Estimated by a model fitted to DFT

We ran estimated HSE on the complex formed by Pd incorporated on the Si sublattice and the vanadium interstitial in zinc-blende SiGe (an ordered alloy) and found that its binding energy (positive if they attract) (Pd_Si(-1) + vanadium_i(0) → Pd_Si–vanadium_i(-1)) is 1.2 eV.

When Be on Si's site next to Se on O's site in α-quartz SiO2 [P3221] is calculated with ML-estimated HSE, the binding energy (positive if they attract) (Be_Si(+1) + Se_O(+1) → Be_Si–Se_O(+2)) is 5.93 eV.